Surrogate-model predictions

## Pm-3n Mo3Ge(100) on a R-3m B(01-12) substrate
ML-predicted r²SCAN+rVV10 results
remark: this method failed a lab check: work of separation
work of separation: 4.82 J/m²

## P6_3/mmc C(0001) on a P4/mmm K2PtCl4(111) substrate
ML-predicted r²SCAN+rVV10 results
remark: this method failed a lab check: work of separation
work of separation: 0.18 J/m²

## Im-3m Ta(110) on a P-62m Pd2Si(10-10) substrate
ML-predicted r²SCAN+rVV10 results
work of separation: 4.29 J/m²

## P42/mnm CrO2(101) on P63/m PrBr3(10-10)
ML-predicted r²SCAN+rVV10 results
remark: this method failed a lab check: work of separation
work of separation: 0.64 J/m²

## Fm-3m Pt(110) on a P6_3mc PbI2(0001) substrate
ML-predicted r²SCAN+rVV10 results
remark: this method failed a lab check: work of separation
work of separation: 0.85 J/m²

## Cmcm BaPd(010) on Pm-3m TmTl(111)
ML-predicted r²SCAN+rVV10 results
work of separation: 1.32 J/m²

## Pnma Ba3GeO(010) on a F-43m GaP(100) substrate
ML-predicted r²SCAN+rVV10 results
work of separation: 1.32 J/m²

## P-3m1 Nd2O2S(0001) on a Pmn2_1 Ag3AsS4(010) substrate
ML-predicted r²SCAN+rVV10 results
work of separation: 0.63 J/m²

## Cmcm TaB(001) on a Pnnm PtO2(010) substrate
ML-predicted r²SCAN+rVV10 results
remark: this method failed a lab check: work of separation
work of separation: 5.67 J/m²

## I4_1/amd Sn(100) on an I-43d Y2C3(110) substrate
ML-predicted r²SCAN+rVV10 results
work of separation: 1.84 J/m²

## P2_1/c Co2Al9(001) on a Fm-3m Pt(110) substrate
ML-predicted r²SCAN+rVV10 results
work of separation: 5.65 J/m²

## Pm-3m MgAu(110) on a P2_13 FeSi(110) substrate
ML-predicted r²SCAN+rVV10 results
remark: this method failed a lab check: work of separation
work of separation: 2.49 J/m²